Calculated results with some random noise added

[approximate HSE06] 4H-SiC, V_{Si}–Sc_{Si} complex (remark: Sc_Si–v_Si(-1) can rearrange into a lower defect; Sc_Si–v_Si can rearrange into a lower defect; v_Si can rearrange into a lower defect): binding energy of the complex for (Sc_{Si}–V_{Si})⁻¹ formed from Sc_{Si}⁻¹ + V_{Si}⁰ (positive if bound) = 0.4 eV
[approximate HSE06] monoclinic HfO2 in P21/c, Zr on Hf's site next to interstitial Li (remark: some electrons of Zr_Hf–Li_i(0) may be the host's own): binding energy of the complex for neutral defects (positive if bound) = 0.42 eV
[approximate HSE06] β-Ga2O3 in C2/m, monoclinic, Ga_{i}–Mg_{Ga} complex: (0/+2) transition level above the valence band = 4.47 eV
[approximate HSE06] wurtzite GaN in P63mc, Zn on Ga's site next to a vacancy of N: binding energy of the complex for (Zn_{Ga}–V_{N})⁰ formed from Zn_{Ga}⁻¹ + V_{N}⁺¹ (positive if bound) = 1.11 eV